ML estimates for possibly hypothetical materials (not calculations)

With ML-r2SCAN meta-GGA, we obtain for a film of Os3Al on a-Al2O3 (remark: a learned potential made the glass; this method failed a lab check) an effective gate work function φ_m,eff of 4.2 eV.